Estimated by a model fitted to DFT

Q: What does estimated r2SCAN+rVV10 give for the tetragonal TiAl(110)/rhombohedral RbYS$_{2}$(11$\bar{2}$0) interface (remark: this method failed a lab check: work of separation)?
A: The work of separation is 0.92 J/m².

Q: What does estimated r2SCAN+rVV10 give for a Rh(001)/lithium metasilicate-type Li$_{2}$SiO$_{3}$(100) stack (remark: this method failed a lab check: a work of adhesion's change between two substrates)?
A: The work of separation is 0.75 J/m².

Task: estimate the estimated r2SCAN+rVV10 result for the cubic NdTe(100)/cubic Lu$_{2}$O$_{3}$(100) interface (remark: this method failed a lab check: work of separation).
Answer: work of separation 1.09 J/m²

Task: estimate the estimated r2SCAN+rVV10 result for Fm-3m ZrB12(111) on P6/mmm CoSn(20-21).
Answer: work of separation 3.44 J/m²

Task: estimate the estimated r2SCAN+rVV10 result for Pnma PtSi(101) on I4/mmm In(001).
Answer: work of separation 2.01 J/m²

Q: What does estimated r2SCAN+rVV10 give for the orthorhombic TaNi$_{3}$(100)/cubic FeNi$_{3}$(111) interface?
A: The work of separation is 5.3 J/m².

Task: estimate the estimated r2SCAN+rVV10 result for the orthorhombic ScSi(001)/hexagonal Mg(0001) interface.
Answer: work of separation 1.29 J/m²

Task: estimate the estimated r2SCAN+rVV10 result for the cubic Ag(111)/orthorhombic Cs$_{2}$P$_{3}$(001) interface (remark: this method failed a lab check: work of separation).
Answer: work of separation 0.33 J/m²

Task: estimate the estimated r2SCAN+rVV10 result for the tetragonal Zr$_{2}$Si(211)/orthorhombic ZrGeTe$_{4}$(010) interface (remark: this method failed a lab check: work of separation).
Answer: work of separation 1.36 J/m²

Task: estimate the estimated r2SCAN+rVV10 result for the cubic HfIr$_{3}$(100)/trigonal MgBr$_{2}$(0001) interface (remark: this method failed a lab check: work of separation).
Answer: work of separation 0.41 J/m²

Task: estimate the estimated r2SCAN+rVV10 result for the cubic Mg$_{3}$NF$_{3}$(100)/cubic GeTe(100) interface.
Answer: work of separation 0.83 J/m²

Q: What does estimated r2SCAN+rVV10 give for the cubic TbHg(111)/hexagonal NbSi$_{2}$(10$\bar{1}$1) interface?
A: The work of separation is 2.93 J/m².

Q: What does estimated r2SCAN+rVV10 give for the rhombohedral RbErO$_{2}$(10$\bar{1}$4)/monoclinic Sr$_{2}$B$_{2}$O$_{5}$(001) interface?
A: The work of separation is 1.04 J/m².

Task: estimate the estimated r2SCAN+rVV10 result for the orthorhombic BaSi$_{2}$O$_{5}$(100)/rhombohedral RbLuO$_{2}$(10$\bar{1}$4) interface.
Answer: work of separation 0.8 J/m²

Task: estimate the estimated r2SCAN+rVV10 result for P63/mmc Be(0001) on P42/mnm GeO2(100) (remark: this method failed a lab check: work of separation).
Answer: work of separation 1.45 J/m²

Task: estimate the estimated r2SCAN+rVV10 result for the tetragonal LaOF(001)/cubic GeTe(110) interface.
Answer: work of separation 0.45 J/m²